## Hg1 O12 Pb3 Pd2 [I4$_{1}$/a], (1 0 3) face
ML-r²SCAN results
surface energy: 0.92 J/m2

## ScNi4Si [Cmmm]
ML-r²SCAN results
formation energy: -0.56 eV/atom

## As2 Ba1 O6 Ti1 [Pa$\bar{3}$]
ML-r²SCAN results
formation energy: -2.34 eV/atom

## Ba5 F1 K2 [P$\bar{3}$m1]
ML-r²SCAN results
shear modulus: 4.17 GPa

## monolayer ZrS3 on Rh(100)
ML-r2SCAN+rVV10 results
unrelaxed work of separation: 3.62 J/m²

## Ir1 Mn1 O4 [Cmmm], (1 0 0) face
an ML model of the study of adsorption in HSE06+D4 (starting from r2SCAN's structures) results
adsorption energy of Cl by HSE06+D4: -0.13 eV

## Ga2 Ni1 S7 Te2 [P1], H-for-S substitution
ML-r2SCAN+rVV10 with HSE06 band edges results
remark: further charges may be stable
transition level above valence band (+1/0): 0.71 eV

## Ca6 Cu1 Pd1 Pt4 [R$\bar{3}$m]
ML-r²SCAN results
plasma frequency: 3.64 eV

## Bi2 Fe1 O12 Pd1 Y2 [P3m1]
ML-r2SCAN+U results
remark: without LO-TO splitting
highest zone-center phonon: 671 cm-1

## junction between SrGe$_{0.75}$Ti$_{0.25}$O$_{3}$ and Ag$_{0.5}$K$_{0.5}$TaO$_{3}$ on a (001) NdGaO$_{3}$ substrate
an ML model of a dielectric-dependent hybrid + SOC results
remark: this method failed a lab check
hole barrier from the first layer into the second: -0.28 eV

## ZnSiAsP [Cc], (110) surface
ML-r2SCAN+rVV10 results
ionization potential: 5.38 eV

## Sn(100) in contact with BaSO$_{4}$(001)
ML-r2SCAN+rVV10 results
remark: this method failed a lab check
work of separation: 0.31 J/m²

## Al1 Cd2 O6 Ta1 [Fm$\bar{3}$m], interstitial Cd diffusion, ion charge: 2, path: the easiest
ML-HSE06 on a learned potential's paths results
migration barrier: 0.51 eV

## Cd3Pd on amorphous ZrO2 with 2 O/nm² between them
ML-r²SCAN results
remark: a learned potential made the glass; this method failed a lab check
effective work function: 4.58 eV

## In1 O1 Ti2 [P6$_{3}$/mmc], (10$\bar{1}$0) face
ML-r2SCAN+rVV10 results
work function: 3.74 eV

## amorphous Al$_{2}$O$_{3}$/OsTi interface
ML-r²SCAN results
remark: a learned potential made the glass
unrelaxed work of separation: 3.05 J/m²

## CrTaNC [P-3m1]
ML-r²SCAN results
shear modulus: 181 GPa

## O12 S1 Te2 W1 [P$\bar{1}$]
ML-r²SCAN results
bulk modulus: 60 GPa

## Ca1 Sn1 [Cmcm], Sn–Ca antisite pair, charge: 0
ML-r²SCAN results
energy to exchange two nearby atoms: 3.65 eV

## In3AlO6 [R-3], (21-34) surface, from the bulk band edges
ML-r²SCAN results
ionization potential: 6.37 eV

## Be1 S5 Se4 [I$\bar{4}$m2], (1 0 0) face, from the bulk band edges
ML-r²SCAN results
ionization potential: 5.53 eV

## bilayer ThS2
ML-r2SCAN+rVV10 results
remark: this method failed a lab check
work of separation: 0.353 J/m²

## Al2 Ba1 Hf1 Os3 Pd1 Zr1 [Pmmn], (0 0 1) face
ML-PBEsol results
work function: 2.20 eV

## Bi3 Fe3 O12 Sr1 Ti1 [R3], at 300 kelvin
ML-r2SCAN+U results
isotopically pure lattice thermal conductivity: 1.93 W/(m K)

## Mg3Pd4Pt2 [C2/m]
ML-r²SCAN results
estimated band gap: 0.00 eV

## Ge4Bi2PTe [I4/m]
ML-r2SCAN+rVV10 results
plasma frequency: 5.83 eV

## Bi1 Sb1 Se3 [P2$_{1}$/c], (0 1 2) face, from the bulk band edges
ML-r2SCAN+rVV10 results
ionization potential: 5.38 eV

## Ba2AlTe3O12 [R-3m]
ML-HSE06 results
estimated band gap: 0.00 eV

## Ca1 Co2 Ga1 [Pmmn]
ML-r²SCAN results
shear modulus: 32.3 GPa

## CdS0.8125Se0.1875/Zn0.375Cd0.25Mg0.375Se0.9375Te0.0625 on GaSb(001)
ML-HSE06 + SOC results
remark: this method failed a lab check
electron barrier from the first layer into the second: 0.55 eV

## Fe3 Mg2 O8 Rh1 [R$\bar{3}$m]
ML-r2SCAN+U+rVV10 results
bulk modulus: 181 GPa

## Ca3 S1 Te2 [P$\bar{3}$m1], (10$\bar{1}$2) face, from the bulk band edges
ML-HSE06 results
ionization potential: 4.73 eV